Machine-learning estimates, not calculations

With estimated r²SCAN+rVV10, we obtain for the interface between Pb(001) and KTaO3(110) (remark: this method failed a lab check: a work of adhesion's change between two substrates) an interfacial cleavage energy of 0.43 J m⁻². With estimated r²SCAN+rVV10, we obtain for Ba3MgNb2O9(11-20) [P-3m1] with an Ir(111) [Fm-3m] overlayer (remark: this method failed a lab check: work of separation) a work of separation (WoS) of 1.55 J m⁻². Calculations on MoO2(001) [P42/mnm] with a Ti6O(10-10) [P-31c] overlayer with estimated r²SCAN+rVV10 yield a work of separation (WoS) of 4.73 J m⁻². Calculations on SrPd2(111) [Fd-3m] with a Pt5Se4(001) [P21/c] overlayer with estimated r²SCAN+rVV10 yield a work of separation (WoS) of 1.8 J m⁻².